Estimated by a model fitted to DFT

Formula, Method, Remark, Work of separation W_sep [J/m2]
Fm-3m VH2(110) on Im-3m Ta(110), estimated r2SCAN+rVV10, -, 4.14
Na(110) on YB2(10−11) (aluminium diboride structure), estimated r2SCAN+rVV10, "this method has passed no lab check, and failed one on pairs that react", 1.01
CeO₂(110) [Fm3̄m] on top of LaTaO₄(100) [P2₁/c], estimated r2SCAN+rVV10, -, 2.32
Ce(001)/LiCl(001) interface, estimated r2SCAN+rVV10, this method failed a lab check: a work of adhesion's change between two substrates, 0.38
R-3m Sr2NI(0001) on Fd-3m Si(111), estimated r2SCAN+rVV10, -, 0.66
Ni₂In₃(011̄1) [P3̄m1] on top of ZrB₁₂(111) [Fm3̄m], estimated r2SCAN+rVV10, -, 2.74
P6/mmm AlB2(0001) on P63mc AlN(0001)A, estimated r2SCAN+rVV10, this method failed a lab check: work of separation, 3.6
Sb₂Te(0001) [P3̄m1] on top of Ta₃S₂(010) [Aem2], estimated r2SCAN+rVV10, -, 0.27